Estimated by a model fitted to DFT

ML-predicted r2SCAN+rVV10 gives PtCoO₂(0001) on top of Rh₂O₃(001) (remark: this method failed a lab check: work of separation) a work of separation of 4.1 J/m².